LaYCrO6 in P-1; ML-r2SCAN; vibrational free energy (50 K) 66.6 meV/atom
Rb2GeF6 in Fm-3m; ML-r2SCAN; vibrational free energy (50 K) 47.1 meV/atom
β-GaLiO2; ML-r2SCAN; vibrational free energy (50 K) 75.6 meV/atom
nickel platinum phosphide (Ni7PtP8) in P-1; ML-r2SCAN; vibrational free energy (50 K) 47.2 meV/atom
In2ZnTe3Se in P1; ML-r2SCAN+rVV10; vibrational free energy (50 K) 20.3 meV/atom
rubidium fluoride (RbF) in Pbcm; ML-r2SCAN+rVV10; vibrational free energy (50 K) 24.3 meV/atom
Hg2Zn2Be2MgS7 in P-1; ML-r2SCAN; vibrational free energy (50 K) 44.7 meV/atom
NaCuVO4 in Imma; ML-r2SCAN; vibrational free energy (50 K) 66.9 meV/atom
silver iron oxide (AgFeO2) in Pna21; ML-r2SCAN; vibrational free energy (50 K) 52.1 meV/atom
cadmium manganese ruthenium oxide (CdMnRuO6) in P312; ML-r2SCAN+U; vibrational free energy (50 K) 68.1 meV/atom
lithium hafnium oxide (Li2HfO3) in C2/c; ML-r2SCAN; vibrational free energy (50 K) 64.1 meV/atom
sodium vanadium selenide (NaVSe2) in R-3m; ML-r2SCAN; vibrational free energy (50 K) 27.7 meV/atom
Ag2BaGeSe3S in P1; ML-r2SCAN+rVV10; vibrational free energy (50 K) 23.1 meV/atom
Ga2La2Rb2SiO9 in P212121; ML-r2SCAN; vibrational free energy (50 K) 61.8 meV/atom
LaSc3Bi4O12 in R32; ML-r2SCAN; vibrational free energy (50 K) 53.1 meV/atom
calcium manganese titanium oxide (Ca2MnTiO6) in P4/mmm; ML-r2SCAN+U; vibrational free energy (50 K) 64.6 meV/atom
Nd6SeS2O6 in P-1; ML-r2SCAN; vibrational free energy (50 K) 45.3 meV/atom
magnesium iron oxide (MgFe2O6) in P42/mnm; ML-r2SCAN; vibrational free energy (50 K) 75.8 meV/atom
ErGa3B4O12 in R32; ML-r2SCAN; vibrational free energy (50 K) 101.1 meV/atom
SrLaLu3O7 in Cmm2; ML-r2SCAN; vibrational free energy (50 K) 51.6 meV/atom
Ba5SeS4 in C2/m; ML-r2SCAN+rVV10; vibrational free energy (50 K) 22.5 meV/atom
Ra3B2Se6 in C2/m; ML-r2SCAN+rVV10; vibrational free energy (50 K) 33.1 meV/atom
potassium lanthanum sulfide (KLaS2) in R-3m; ML-r2SCAN+rVV10; vibrational free energy (50 K) 28.8 meV/atom
La2Si2O7 in P21/c; ML-r2SCAN; vibrational free energy (50 K) 79.0 meV/atom
La8GeSe3S4 in R-3m; ML-r2SCAN+rVV10; vibrational free energy (50 K) 26.2 meV/atom
SrPdSi in F-43m; ML-r2SCAN+rVV10; vibrational free energy (50 K) 27.2 meV/atom
MoAs in Pnma; ML-r2SCAN; vibrational free energy (50 K) 35.1 meV/atom
CuLaSrSeS2 in Pnma; ML-r2SCAN; vibrational free energy (50 K) 27.5 meV/atom
Sc4Ca5TeSe10 in C2/m; ML-r2SCAN+rVV10; vibrational free energy (50 K) 28.5 meV/atom
manganese copper oxide (Mn4Cu2O) in Fd-3m; ML-r2SCAN; vibrational free energy (50 K) 37.5 meV/atom
lithium erbium tin sulfide (Li2Er2SnS6) in C2/m; ML-r2SCAN+rVV10; vibrational free energy (50 K) 36.3 meV/atom
CaMnB2S6 in R-3; ML-r2SCAN; vibrational free energy (50 K) 58.2 meV/atom